Formula  Symmetry  Functional  Result
Ni4Co4Sr4Te3O9  P21/c, No. 14  ML-r2SCAN+U  lead of parallel spins over the best other order -71 meV per magnetic atom
In4Mg2NiSr  R-3m, No. 166  ML-DFT (r2SCAN)  unscreened plasma energy of free electrons 4.49 eV